Bi2SSe2 (Pnma) / ML-r²SCAN + spin-orbit coupling / coefficient α of the SOC-induced valence-band spin splitting: 0.0000 eV Å
C16H17FN2O3 (P-1) / ML-r²SCAN + spin-orbit coupling / coefficient α of the SOC-induced valence-band spin splitting: 0.0000 eV Å
AlO6SbTi (P-31c) / ML-r²SCAN + spin-orbit coupling / coefficient α of the SOC-induced valence-band spin splitting: 0.0000 eV Å
C10H11BrClNO3 (P21) / ML-r²SCAN + spin-orbit coupling / coefficient α of the SOC-induced valence-band spin splitting: 0.0859 eV Å